A fitted model's guesses for possibly hypothetical materials.

formula & space group & case & method & remark & result \\
\hline
PbSe(100) (Fm$\bar{3}$m) with a Hf$_3$Te$_2$(001) (I4/mmm) overlayer & - & - & ML-r²SCAN+rVV10 & this method failed a lab check & work of separation 0.4 J/m^2 \\
monoclinic Pb$_3$As$_2$S$_6$ & C2/c, no. 15 & - & ML-r²SCAN, over all directions & - & average electron effective mass 0.5 m_e \\
orthorhombic InSbS & Pnma, no. 62 & (001) surface, from the bulk band edges & ML-r²SCAN+rVV10 & - & ionisation energy 5.5 eV \\
CsLiB2C14 & P-6m2 & - & ML-DFT-HSE06 & - & predicted bandgap energy 0.0 eV \\